Approximate values from a learned model for real and hypothetical materials.

compound & symmetry & system & method & remark & result \\
\hline
Al0.68Mg0.32O0.958N0.255 glass & - & - & ML-r2SCAN & a learned potential made the glass & formation energy -2.58 eV/atom \\
Ca4Mg6Ti15O40 & Cm & Ti and Mg on each other's sites, charge: 0 & ML-r2SCAN & - & formation energy of a pair of neighbouring anti-site defects 0.22 eV \\
ZnAu2SiS4 & I-4 & neutral S vacancy, at the S-rich extreme & ML-r2SCAN & - & E_form 1.76 eV \\
MgAlSiN3 & Cc & - & ML-r2SCAN & - & formation enthalpy -1.44 eV/atom \\
La-Y-Ga compound La4YGa4 & C2/m & - & ML-r2SCAN & - & shear modulus 24.7 GPa \\
Mg-Zr-Be-Pd compound Mg4Zr12Be3Pd2 & P-62m & (10-10) facet & ML-r2SCAN & - & work function φ 3.72 eV \\
C15H10ClNO4S & P-1 & - & ML-r2SCAN+U & without LO-TO splitting & maximum zone-center phonon frequency (no LO-TO splitting) 3091 cm^-1 \\
lithium samarium sulfide LiSmS2 & R-3m & (0001) facet & ML-r2SCAN & - & surface formation energy 0.36 J/m² \\
calcium gallium selenide Ca4Ga3Se & P-1 & - & ML-HSE06 & - & estimated bandgap energy 0.00 eV \\
La-Cu-Cd compound LaCuCd & P-62m & - & ML-r2SCAN & - & shear modulus 21.1 GPa \\
Na10O4S & I4/m & - & ML-r2SCAN+rVV10 & - & valence-band hole effective mass 9.5 m0 \\
silver bismuth oxide AgBiO2 & Pc & - & ML-r2SCAN & - & valence-band hole effective mass 2.09 m0 \\